Approximate values from a learned model for possibly hypothetical materials (not calculations):

P6_3mc CdS(11-20)/P6_3mc PbI2(0001) [4H polytype] heterojunction; ML-r²SCAN+rVV10 with HSE06 band edges; valence offset (film less substrate) 0.11 eV